Si₈As₁₁Te₂₆Se₅₅ glass
functional: ML-HSE
remark: a learned potential made the glass
estimated bandgap without tail states: 1.83 eV

Bi₂CsRbS₈Si₂ in C2/m, monoclinic
functional: ML-r2SCAN+rVV10
hole mass: 2.15 m0